Estimated by a model fitted to DFT

HfGeO4(001) covered by TbZn(100); estimated r2SCAN+rVV10 (remark: this method failed a lab check: work of separation); W_sep: 3.27 J m⁻²